At the ML-r2SCAN level, Zr7Ta2N9 (#225) shows a bulk elastic modulus of 285 GPa.

According to ML-r2SCAN+rVV10, La5Sb2Te2 (Cmce) has a bulk elastic modulus of 57 GPa.

At the ML-r2SCAN level, Sc3HfZr4N8 (#166) shows a bulk elastic modulus of 248 GPa.

At the ML-r2SCAN level, La7Gd9Si8O40 (#1) shows a bulk elastic modulus of 130 GPa.